Output of a DFT surrogate (not calculations)

Calculations on La3In8Bi4Ir9S36 (P-1) with ML-r2SCAN+U yield an energy distance to the next-lowest conduction band with the same spin orientation of 0.06 eV.
With ML-r2SCAN+rVV10, we obtain for In5BiTe5 (C2/m) an imaginary part of the dielectric constant due to interband transitions at 0.75 eV of 21.2.